Estimated by a model fitted to DFT

P6_3/mmc Cr2AlC(0001)/R-3 MnTiO3(10-14)
functional: ML-predicted r2SCAN+rVV10
remark: this method failed a lab check: work of separation
work of interfacial separation: 2.37 J m⁻²

Cmc21 K2S3(110) on R-3m CuCrO2(1-102)
functional: ML-predicted r2SCAN+rVV10
work of interfacial separation: 0.66 J m⁻²

P4/mmm CoPt(001) on P-31c Ti6O(0001)
functional: ML-predicted r2SCAN+rVV10
work of interfacial separation: 6 J m⁻²

P6_322 BaAl2O4(0001)/R-3 ZnGeO3(0001)
functional: ML-predicted r2SCAN+rVV10
work of interfacial separation: 2.59 J m⁻²

Ca(001) deposited on β-silicon nitride-type Si3N4(10−10)
functional: ML-predicted r2SCAN+rVV10
remark: this method failed its lab check
work of separation (WoS): 2.04 J m⁻²

Pnma Ni2Si(001) on Pm-3m VTc(100)
functional: ML-predicted r2SCAN+rVV10
work of interfacial separation: 5 J m⁻²

P6/mmm YB2(10-10)/R-3m LiPb(11-20)
functional: ML-predicted r2SCAN+rVV10
work of interfacial separation: 2.19 J m⁻²

Pm-3m VRh3(110) on R-3c LaCuO3(11-20)
functional: ML-predicted r2SCAN+rVV10
work of interfacial separation: 4.12 J m⁻²

P63/mmc Hf(10-10) on P4/nmm InBi(001)
functional: ML-predicted r2SCAN+rVV10
work of interfacial separation: 2.05 J m⁻²

P4/mmm MnGa(001) on P6/mmm TiB2(0001)
functional: ML-predicted r2SCAN+rVV10
work of interfacial separation: 5.67 J m⁻²

P6/mmm MgB2(10-10) on Cmc21 Zn2PN3(100)
functional: ML-predicted r2SCAN+rVV10
remark: this method failed a lab check: work of separation
work of interfacial separation: 2.58 J m⁻²

Fm-3m Pt(111)/Im-3m K(100)
functional: ML-predicted r2SCAN+rVV10
work of interfacial separation: 1.81 J m⁻²